Within an ML model of a dielectric-dependent hybrid with spin–orbit coupling, Ba0.5Sr0.5HfO3/LaYO3 on a (001) KTaO3 substrate (remark: this method failed a lab check) is found to have a CBO (LaYO3 relative to Ba0.5Sr0.5HfO3) of 1.38 eV.
Within an ML model of a dielectric-dependent hybrid with spin–orbit coupling, KNbO3/PbHf0.25Ge0.75O3 on NdScO3(001) (remark: this method failed a lab check) is found to have a CBO (PbHf0.25Ge0.75O3 relative to KNbO3) of 0.70 eV.
KTaO3/NaNbO3 on a (001) NdScO3 substrate was studied in an ML model of a dielectric-dependent hybrid with spin–orbit coupling (remark: this method failed a lab check), where its CBO (NaNbO3 relative to KTaO3) equals -0.41 eV.
Within an ML model of a dielectric-dependent hybrid with spin–orbit coupling, LaLuO3/LaGa0.75Sc0.25O3 on a (001) Ba0.5Pb0.5Sn0.5Ti0.5O3 substrate (remark: this method failed a lab check) is found to have a CBO (LaGa0.75Sc0.25O3 relative to LaLuO3) of -0.76 eV.
Within an ML model of a dielectric-dependent hybrid with spin–orbit coupling, BaTiO3/SrZr0.25Sn0.75O3 on K0.5Ag0.5TaO3(001) (remark: this method failed a lab check) is found to have a CBO (SrZr0.25Sn0.75O3 relative to BaTiO3) of 1.49 eV.
PbTiO3/BaSnO3 on a (001) KTaO3 substrate was studied in an ML model of a dielectric-dependent hybrid with spin–orbit coupling (remark: this method failed a lab check), where its CBO (BaSnO3 relative to PbTiO3) equals -0.38 eV.
Within an ML model of a dielectric-dependent hybrid with spin–orbit coupling, Ba0.5Pb0.5ZrO3/KTaO3 on NaSbO3(001) (remark: this method failed a lab check) is found to have a CBO (KTaO3 relative to Ba0.5Pb0.5ZrO3) of -1.07 eV.
La0.5Bi0.5AlO3/LaScO3 on a (001) SrTiO3 substrate was studied in an ML model of a dielectric-dependent hybrid with spin–orbit coupling (remark: this method failed a lab check), where its CBO (LaScO3 relative to La0.5Bi0.5AlO3) equals 1.78 eV.
Sr0.5Pb0.5SnO3/KTa0.25Sb0.75O3 on a (001) PbTiO3 substrate was studied in an ML model of a dielectric-dependent hybrid with spin–orbit coupling (remark: this method failed a lab check), where its CBO (KTa0.25Sb0.75O3 relative to Sr0.5Pb0.5SnO3) equals -1.35 eV.
Within an ML model of a dielectric-dependent hybrid with spin–orbit coupling, CaSnO3/LaAl0.5In0.5O3 on a (001) La0.5Y0.5Ga0.25Sc0.75O3 substrate (remark: this method failed a lab check) is found to have a CBO (LaAl0.5In0.5O3 relative to CaSnO3) of 2.06 eV.
LaScO3/KTaO3 on a (001) GdScO3 substrate was studied in an ML model of a dielectric-dependent hybrid with spin–orbit coupling (remark: this method failed a lab check), where its CBO (KTaO3 relative to LaScO3) equals -2.60 eV.
BiGaO3/SrHfO3 on a (001) SrTiO3 substrate was studied in an ML model of a dielectric-dependent hybrid with spin–orbit coupling (remark: this method failed a lab check), where its CBO (SrHfO3 relative to BiGaO3) equals 1.91 eV.